formula  functional  remark  work of separation [J m⁻²]
Os(0001)/molybdite-structured MoO3(100) stack  ML-r2SCAN+rVV10  this method failed a lab check  1.10
Pb(001)/Hf-terminated orthorhombic perovskite-structured SrHfO3(101) stack  ML-r2SCAN+rVV10  this method failed a lab check  0.58
Nb(110)/TaN-terminated TaN(11−21) (ε-TaN type) stack  ML-r2SCAN+rVV10  this method failed a lab check  3.78
CoAl(110)/Zr-terminated aluminium diboride-structured ZrB2(0001) stack  ML-r2SCAN+rVV10  this method failed a lab check  4.47
In(101)/rutile-structured IrO2(110) stack  ML-r2SCAN+rVV10  this method failed a lab check  2.40
TiN(001) on WO3(001) (monoclinic tungsten trioxide structure)  ML-r2SCAN+rVV10  this method failed a lab check  1.32
TiN(001)/Ca-terminated orthorhombic perovskite-structured CaSnO3(010) stack  ML-r2SCAN+rVV10  this method failed a lab check  1.04
Ag(001)/spinel-structured ZnAl2O4(001) stack  ML-r2SCAN+rVV10  this method failed a lab check  0.75
W(110)/Ga2O3(11−20) (corundum type) stack  ML-r2SCAN+rVV10  this method failed a lab check  2.73
Tl(0001)/orthorhombic perovskite-structured LaScO3(100) stack  ML-r2SCAN+rVV10  this method failed a lab check  0.60
Ir(111)/Mo-terminated tungsten carbide-structured MoC(0001) stack  ML-r2SCAN+rVV10  this method failed a lab check  5.89
Os(0001) on Nb2C(01−12) (anti-CdI2 structure)  ML-r2SCAN+rVV10  this method failed a lab check  4.27
Cu(111)/rhombohedral MoB2-structured MoB2(10−14) stack  ML-r2SCAN+rVV10  this method failed a lab check  3.24
Hf(0001)/Sc-terminated aluminium diboride-structured ScB2(0001) stack  ML-r2SCAN+rVV10  this method failed a lab check  3.35
Pt3Sn(111)/C(111) (diamond type) stack  ML-r2SCAN+rVV10  this method failed a lab check  1.45
Cu(111) on TiSi2(111) (C54 structure)  ML-r2SCAN+rVV10  this method failed a lab check  2.76
K(110) on V-ended V3Si(111) (A15 structure)  ML-r2SCAN+rVV10  this method failed a lab check  1.06
Ag(111)/B-terminated aluminium diboride-structured MgB2(0001) stack  ML-r2SCAN+rVV10  this method failed a lab check  2.74
Nb(110)/Ca-terminated orthorhombic perovskite-structured CaZrO3(010) stack  ML-r2SCAN+rVV10  this method failed a lab check  1.47
Ru(0001)/anti-rutile-structured Ti2N(111) stack  ML-r2SCAN+rVV10  this method failed a lab check  4.12
CuPd(110)/B-terminated rhombohedral MoB2-structured MoB2(0001) stack  ML-r2SCAN+rVV10  this method failed a lab check  3.56
Mo(110)/scheelite-structured PbWO4(001) stack  ML-r2SCAN+rVV10  this method failed a lab check  1.49
Ni(001) on PtSi(011) (MnP structure)  ML-r2SCAN+rVV10  this method failed a lab check  3.62
Zn(0001)/fluorite-structured ThO2(110) stack  ML-r2SCAN+rVV10  this method failed a lab check  0.96
CuZn(110) on WO3(001) (monoclinic tungsten trioxide structure)  ML-r2SCAN+rVV10  this method failed a lab check  0.74
Al(001)/TiSi-terminated Mn5Si3-structured Ti5Si3(10−11) stack  ML-r2SCAN+rVV10  this method failed a lab check  2.72
Cd(0001)/Ti-terminated aluminium diboride-structured TiB2(0001) stack  ML-r2SCAN+rVV10  this method failed a lab check  3.02
Ni(001) on WSi2(101) (molybdenum disilicide structure)  ML-r2SCAN+rVV10  this method failed a lab check  4.51
In(101)/antifluorite-structured Na2O(111) stack  ML-r2SCAN+rVV10  this method failed a lab check  0.55
Co(0001)/orthorhombic perovskite-structured LaInO3(010) stack  ML-r2SCAN+rVV10  this method failed a lab check  2.35
Pt3Sn(111)/α-MoB-structured WB(110) stack  ML-r2SCAN+rVV10  this method failed a lab check  3.22
Al3Sc(111) on V2C(110) (ζ-Fe2N structure)  ML-r2SCAN+rVV10  this method failed a lab check  3.50